Compound & Space group & Case & Functional & Remark & Result \\
\hline
hexagonal HISeSr & P6₃mc & - & ML-r2SCAN+rVV10 & - & estimated band-gap energy 3.9 eV \\
SrSnO₃–LaSc₀.₅Lu₀.₅O₃ heterointerface on BaSnO₃(001) & - & - & an ML model of a dielectric-dependent hybrid + spin-orbit coupling & this method failed a lab check & valence band step from LaSc₀.₅Lu₀.₅O₃ to SrSnO₃ -0.8 eV \\
CdSe–CdMgTe (Cd content 56.25%) heterointerface on CdTe(001) & - & - & ML-HSE06 + spin-orbit coupling & this method failed a lab check & valence band step from Cd₀.₅₆₂₅Mg₀.₄₃₇₅Te to CdSe -0.2 eV \\
body-centered cubic Ta & - & dilute Ir impurity & ML-DFT-r2SCAN & - & ΔH_sol (elemental solute reference) -1.9 eV \\
orthorhombic BeCo₄Ge & Cmmm & (111) surface plane & ML-DFT-r2SCAN & - & NH₃ adsorption energy (r2SCAN) -1.1 eV \\
TbBiO3 & Pnma & (001) surface, from the bulk band edges & ML-DFT-HSE06 & 4f levels left out & ionization potential (IP) 5.2 eV \\
orthorhombic NiO₆SiY₂ & Cmc2₁ & - & ML-DFT-HSE06 & - & estimated band-gap energy 4.6 eV \\
Ta(110) on Ta3N5(110) (pseudobrookite structure) & - & - & ML-r2SCAN+rVV10 with HSE06 band edges & - & n-type SBH 0.3 eV \\
Fe8Pt & Aem2 & - & ML-DFT-r2SCAN & - & bulk elastic modulus 185 GPa \\
SrGaSi & P-6m2 & neutral Si vacancy, Si-rich & ML-DFT-r2SCAN & - & energy of formation 1.4 eV \\
cubic Ba₂O₆RhV & Fm3̄m & - & ML-DFT-r2SCAN & - & effective hole mass 2.7 m_e \\
GaAsSb (Sb content 81.25%)–In₀.₈₁₂₅Al₀.₁₈₇₅As₀.₈₇₅Sb₀.₁₂₅ heterointerface on GaSb(001) & - & - & ML-HSE06 + spin-orbit coupling & this method failed a lab check & conduction band step from GaAs₀.₁₈₇₅Sb₀.₈₁₂₅ to In₀.₈₁₂₅Al₀.₁₈₇₅As₀.₈₇₅Sb₀.₁₂₅ -0.4 eV \\
monoclinic KOS₂U & P2₁/m & K-site Nd & ML-r2SCAN+rVV10 with HSE06 band edges & further charges may be stable; 4f levels left out & ε(0/-1) − E_v 2.6 eV \\
cubic Cu₂O (110) covered by hexagonal Ti₃SiC₂ (0001) & - & - & ML-r2SCAN+rVV10 & this method failed a lab check & work per unit area to separate the interface into two free surfaces 5.1 J/m² \\
NaYSiS4 & P21 & Na on Y's site, in the growth that favours it most & ML-r2SCAN with HSE06 band edges & further charges may be stable & midgap formation energy 0.3 eV \\
ZrGe2 on O-terminated diamond(001) & - & - & ML-DFT-r2SCAN & - & interface energy -4.4 J/m² \\